These calculated values have been blurred a little, so none is exact.

For the lowest energy found at a separation of 5.68 Å relative to the nearest-neighbor pair (charge state 0) of the Si-Si pair (Si_Ge–Si_Ge) in diamond-cubic germanium (Fd-3m), approximate r2SCAN yields about 0.12 eV.
Approximate r2SCAN | the F-Ti pair (F_O–Ti_Hf) in polar orthorhombic hafnium oxide (Pca2_1) | lowest energy found at a separation of 3.52 Å relative to the nearest-neighbor pair (charge state +1) | 0.1 eV
Modelling the B-Sb pair (B_Ge–Sb_Ge) in diamond-cubic germanium (Fd-3m) with approximate r2SCAN, one finds that the lowest energy found at a separation of 4.71 Å relative to the nearest-neighbor pair (charge state 0) is about 0.0 eV.
Note that the approximate r2SCAN lowest energy found at a separation of 4.56 Å relative to the nearest-neighbor pair (charge state -1) for the vacancy-vacancy pair (V_La–V_O) in rhombohedral perovskite lanthanum aluminate is 0.10 eV.
[approximate r2SCAN] The lowest energy found at a separation of 4.49 Å relative to the nearest-neighbor pair (charge state -1) for the Al-N pair (Al_Y–N_O) in C-type yttrium oxide is about 0.0 eV.
Within approximate r2SCAN, the lowest energy found at a separation of 4.24 Å relative to the nearest-neighbor pair (charge state -2) for the La-N pair (La_Hf–N_O) in zircon-type hafnium silicate comes to -0.3 eV.
The lowest energy found at a separation of 4.54 Å relative to the nearest-neighbor pair (charge state +2) obtained with approximate r2SCAN for the B-F pair (B_Ga–F_N) in hexagonal gallium nitride is about 1.5 eV.
The approximate r2SCAN data give the lowest energy found at a separation of 3.92 Å relative to the nearest-neighbor pair (charge state +2) for Cl on O's site next to Cl on O's site in β-Ga2O3 (C2/m) as about 0.00 eV.
For the In-S pair (In_Ge–S_Ge) in diamond-cubic germanium, the lowest energy found at a separation of 4.01 Å relative to the nearest-neighbor pair (charge state +1) at the approximate r2SCAN level of theory is about 0.47 eV.
Using approximate r2SCAN, we find that the lowest energy found at a separation of 5.45 Å relative to the nearest-neighbor pair (charge state -2) for the Ge-Zn pair (Ge_Si–Zn_Si) in c-silicon is about 0.11 eV.
The approximate r2SCAN result for the lowest energy found at a separation of 4.52 Å relative to the nearest-neighbor pair (charge state -1) of N on O's site next to Ti on Zr's site in monoclinic ZrO2 (P21/c) is about -0.03 eV.
For F on O's site next to N on O's site in cubic Sc2O3 (Ia-3), approximate r2SCAN gives the lowest energy found at a separation of 4.34 Å relative to the nearest-neighbor pair (charge state 0) as about 0.00 eV.
Our approximate r2SCAN estimate of the lowest energy found at a separation of 4.14 Å relative to the nearest-neighbor pair (charge state -1) for the Ta-vacancy pair (Ta_W–V_Se) in 2H-tungsten diselenide (P6_3/mmc) is about -0.18 eV.
With the approximate r2SCAN functional, the lowest energy found at a separation of 5.39 Å relative to the nearest-neighbor pair (charge state +3) for Zr on La's site next to a vacancy of O in hexagonal La2O3 (P-3m1) works out to about 0.39 eV.
This section concerns the F-Ge pair (F_N–Ge_Ga) in alpha-gallium nitride, whose lowest energy found at a separation of 4.54 Å relative to the nearest-neighbor pair (charge state +3) in approximate r2SCAN is -0.82 eV.
